* La₅N₄H in C2/m, No. 12: ML-DFT (r2SCAN) bulk modulus B 102 GPa
* IrPd4In5 in Cmmm: ML-DFT (r2SCAN) E_f -0.48 eV/atom
* Ti (titanium) in P6₃/mmc, No. 194, dilute-limit Ag incorporation: ML-DFT (r2SCAN) solution energy relative to the elemental solute 0.43 eV
* ML WSe₂ channel with an amorphous Sm₀.₇Ga₀.₃O₁.₅ dielectric: ML-r2SCAN with hybrid band edges (remark: a learned potential made the glass; this method failed a lab check; 4f levels left out) conduction band offset of the insulator with respect to the semiconductor 2.09 eV
* InGeSiSb in Cc, carriers: holes: ML-HSE06 with spin-orbit coupling where it matters, averaged at 300 K, over all directions average hole effective mass (HSE06) 0.205 m_e
* Na₃InBr₆ in C2/c, No. 15: ML-r2SCAN+rVV10 conduction-band effective mass 0.79 m_e
* Cs2V3CoP4O15 in C2/m: ML-r2SCAN+U conduction-band effective mass 22.9 m_e
* Sc₃Se₂S in Immm, No. 71, v_S× center, S-rich: ML-DFT (r2SCAN) formation energy E_f 4.26 eV
* ThPbTe in P4/nmm, No. 129, (001) facet: ML-DFT (r2SCAN) work function 3.82 eV
* Ba₂Ga₂Sn in C2/m, No. 12, (001) facet: ML-DFT (r2SCAN) work function 2.56 eV
* ML TiS₃/Cu(100) interface: ML-r2SCAN+rVV10 with HSE06 band edges (remark: this method failed a lab check) Φ_Bn 0.20 eV
* glassy Si-Nb-Al-B-O (cation ratio Si:Nb:Al:B = 68:22:5:5): ML-DFT (r2SCAN) (remark: a learned potential made the glass) static relative permittivity ε_r 5.61